Machine-learning estimates, not calculations

When a cubic Ni3Si(110)/cubic NaCl(110) junction is calculated with ML-predicted r2SCAN+rVV10 (remark: this method failed a lab check: work of separation), the work of separation is 0.85 J/m².
When a hexagonal Zr5Al3C(0001)/cubic CdS(111)A junction is calculated with ML-predicted r2SCAN+rVV10 (remark: this method failed a lab check: work of separation), the work of separation is 2.16 J/m².
When a tetragonal Ca4As2O(101)/cubic KH(100) junction is calculated with ML-predicted r2SCAN+rVV10, the work of separation is 0.49 J/m².
When a tetragonal IrO2(110)/orthorhombic NiSb2(010) junction is calculated with ML-predicted r2SCAN+rVV10, the work of separation is 1.85 J/m².
When P4/mmm FePt(001) on Pnnm CuSe2(010) is calculated with ML-predicted r2SCAN+rVV10, the work of separation is 2.91 J/m².
When a cubic ZrC(100)/hexagonal Re(10-10) junction is calculated with ML-predicted r2SCAN+rVV10, the work of separation is 3.6 J/m².
When P63/mmc AuSn(10-11) on Pm-3m AuZn(111) is calculated with ML-predicted r2SCAN+rVV10, the work of separation is 1.8 J/m².
We ran ML-predicted r2SCAN+rVV10 on an orthorhombic NbB(010)/orthorhombic MgB4(101) junction (remark: this method failed a lab check: work of separation) and found that its work of separation is 3.31 J/m².
We ran ML-predicted r2SCAN+rVV10 on a rhombohedral B13C2(0001)/hexagonal Sr(0001) junction and found that its work of separation is 2.43 J/m².
We ran ML-predicted r2SCAN+rVV10 on a monoclinic NbTe2(20-1)/rhombohedral Sb(0001) junction and found that its work of separation is 0.34 J/m².
We ran ML-predicted r2SCAN+rVV10 on a cubic ZnSe(110)/orthorhombic SnS(100) junction and found that its work of separation is 0.28 J/m².
We ran ML-predicted r2SCAN+rVV10 on an orthorhombic GdScO3(110)/cubic AlAs(110) junction and found that its work of separation is 1 J/m².
We ran ML-predicted r2SCAN+rVV10 on an orthorhombic CrB4(100)/cubic TiRu(110) junction and found that its work of separation is 5.49 J/m².
We ran ML-predicted r2SCAN+rVV10 on a tetragonal Sn(110)/cubic C(110) junction (remark: this method failed a lab check: work of separation) and found that its work of separation is 3.05 J/m².
We ran ML-predicted r2SCAN+rVV10 on an orthorhombic Ga(001)/orthorhombic AlTaO4(001) junction (remark: this method failed a lab check: work of separation) and found that its work of separation is 0.46 J/m².
When a cubic TiW(111) [bcc (111)]/trigonal NiTe2(0001) junction is calculated with ML-predicted r2SCAN+rVV10, the work of separation is 3.19 J/m².
When an orthorhombic PdGe(011)/tetragonal AgAuF4(100) junction is calculated with ML-predicted r2SCAN+rVV10 (remark: this method failed a lab check: work of separation), the work of separation is 1.73 J/m².
We ran ML-predicted r2SCAN+rVV10 on P63/mmc SrAgP(10-10) on Pca21 PtGeSe(010) and found that its work of separation is 0.9 J/m².
We ran ML-predicted r2SCAN+rVV10 on a tetragonal MgSiAs2(101)/tetragonal AuBr(001) junction and found that its work of separation is 0.26 J/m².
When Pnnm OsSb2(101) on R-3m NaLuS2(0001) is calculated with ML-predicted r2SCAN+rVV10, the work of separation is 0.49 J/m².
When P4/mmm MnGa(001) on I41/amd YSi2(101) is calculated with ML-predicted r2SCAN+rVV10, the work of separation is 3.17 J/m².
We ran ML-predicted r2SCAN+rVV10 on a monoclinic MoTe2(001)/monoclinic LuNbO4(22-1) junction (remark: this method failed a lab check: work of separation) and found that its work of separation is 0.42 J/m².
When a hexagonal Ru7B3(0001)/rhombohedral BiI3(0001) junction is calculated with ML-predicted r2SCAN+rVV10 (remark: this method failed a lab check: work of separation), the work of separation is 1.34 J/m².
When a cubic HfIr3(100)/tetragonal OsAl2(001) junction is calculated with ML-predicted r2SCAN+rVV10 (remark: this method failed a lab check: work of separation), the work of separation is 5.04 J/m².